compound	symmetry	system	method	remark	result
Th$_2$Cu$_2$In(010) slab	Cmmm	-	ML-r²SCAN	-	surface energy 1.25 J/m²
Tl$_2$BaI$_4$	Cmmm	-	ML-r2SCAN+rVV10	-	mean electron effective mass 0.46 electron masses
Ge$_6$H$_4$CuN$_6$O$_2$	P2$_1$/m	-	ML-r2SCAN+rVV10	without LO-TO splitting	highest zone-center phonon frequency 3370 cm⁻¹
Mg3Al2Si3O12	Ia-3d	Cr on Mg's site	ML-HSE	further charges may be stable	transition level above valence band (+1/0) 3.13 eV
amorphous Al0.7Y0.3O1.5 on 4H-SiC	-	-	ML-r2SCAN with hybrid band edges	a learned potential made the glass; this method failed a lab check	electron barrier 0.84 eV
ScHfAsS$_2$	R$\bar{3}$m	-	ML-r2SCAN and r2SCAN+rVV10	-	static dielectric constant 29.9
WC-type MoP(10$\bar{1}$0) on top of orthorhombic antiperovskite Sr$_3$SiO(010)	-	-	ML-r2SCAN+rVV10 with HSE06 band edges	this method failed a lab check	electron barrier 0.78 eV
Sr8AgBi5	I-4	-	ML-r2SCAN+rVV10	-	hole mass 0.96 m_e
Si$_{0.65}$Mg$_{0.35}$O$_{1.348}$N$_{0.201}$ glass	-	-	ML-r2SCAN with HSE06's shift	a learned potential made the glass; this method failed a lab check	estimated Tauc gap 5.73 eV
Si2(CN2)N2	Aea2	interstitial H, in the growth that favours it most	ML-r2SCAN with HSE06 band edges	further charges may be stable	formation energy with Fermi level in mid gap 1.83 eV
NaK$_2$Ho(PO$_4$)$_2$	P$\bar{3}$m1	O self-interstitial	ML-r2SCAN with HSE06 band edges	further charges may be stable; 4f levels left out	transition level above valence band (0/-1) 3.33 eV
Ti$_4$V$_3$Mo$_2$C$_9$(10$\bar{1}$) slab	P2/m	-	ML-r²SCAN	-	work function 4.04 eV
crystalline W$_3$ScN$_4$/amorphous Al$_2$O$_3$, with 7 interfacial O atoms per nm²	-	-	ML-r²SCAN	a learned potential made the glass; this method failed a lab check	effective work function 5.42 eV
TbAg2V2	I4/mmm	(101) surface	ML-r²SCAN	-	work function 3.40 eV
Ba$_4$Sb$_2$O(110) slab	I4/mmm	-	ML-r²SCAN	-	ionization potential 2.17 eV
calcium (Ca)	Im$\bar{3}$m	dilute Si solute	ML-r²SCAN	-	heat of solution from its element -0.38 eV
BaMo$_4$O$_8$(PO$_4$)$_2$	I$\bar{4}$2m	Cl substituting for O, under the most favorable growth conditions for the defect	ML-r2SCAN with HSE06 band edges	further charges may be stable	formation energy with Fermi level in mid gap 1.63 eV
interface between CrB and diamond(100)	-	-	ML-r2SCAN with HSE06 band edges	this method failed a lab check	electron barrier 4.27 eV
(Al$_2$O$_3$)$_{0.389}$(HfO$_2$)$_{0.278}$(TiO$_2$)$_{0.264}$(MgO)$_{0.069}$ glass	-	-	ML-r2SCAN+rVV10	a learned potential made the glass	formation energy -3.35 eV/atom
C$_6$H$_{15}$BrN$_3$NaO$_3$	P31c	-	ML-r²SCAN	-	electronic permittivity by r2SCAN 2.49
Zn(0001) on a LiYF$_4$(112) substrate	-	-	ML-r2SCAN+rVV10 with HSE06 band edges	-	electron barrier 3.82 eV
ordered Ge$_{0.3125}$Si$_{0.6875}$	P1	Al substituting for Ge, under the most favorable growth conditions for the defect	ML-r2SCAN with HSE06 band edges	further charges may be stable	formation energy with Fermi level in mid gap 0.37 eV
YMnGe(071) slab	Pnma	-	ML-r²SCAN	-	surface energy 1.39 J/m²
orthorhombic LiC(011) grown on cubic KBr(100)	-	-	ML-r2SCAN+rVV10 with HSE06 band edges	-	valence offset (film less substrate) 0.53 eV
TaV$_2$Ag$_4$PO$_{12}$	R$\bar{3}$	Ca substituting for Ag, under the most favorable growth conditions for the defect	ML-r2SCAN with HSE06 band edges	further charges may be stable	formation energy with Fermi level in mid gap 0.75 eV
InSn4	Immm	-	ML-HSE	-	estimated band gap 0.00 eV
CaAgSbTe$_3$	P1	-	ML-r2SCAN+rVV10	-	mean electron effective mass 0.30 electron masses
Na$_2$MgHf(VO$_4$)$_2$(SO$_4$)	Cc	-	ML-PBE0	without LO-TO splitting	highest zone-center phonon frequency 1168 cm⁻¹
monoclinic BiVO$_4$(110) with a tetragonal ZrO$_2$(001) overlayer, lattice match 3	-	-	ML-r2SCAN+rVV10	this method failed a lab check	work of separation 0.91 J/m²
sodium niobate (NaNbO$_3$)	C2/c	temperature: 300 K	ML-r²SCAN	-	isotopically pure lattice thermal conductivity 1.97 W/(m K)
(SnO$_2$)$_{0.429}$(HfO$_2$)$_{0.272}$(SiO$_2$)$_{0.251}$(In$_2$O$_3$)$_{0.047}$ glass	-	-	ML-r2SCAN+rVV10	a learned potential made the glass	formation energy -2.52 eV/atom
SrSn$_x$Ge$_{1-x}$O$_3$ (x = 0.75)–KSbO$_3$ heterointerface, (001) orientation, at the in-plane lattice constant of SrTiO$_3$	-	-	an ML model of a dielectric-dependent hybrid + spin-orbit coupling	this method failed a lab check	hole barrier from the first layer into the second 0.01 eV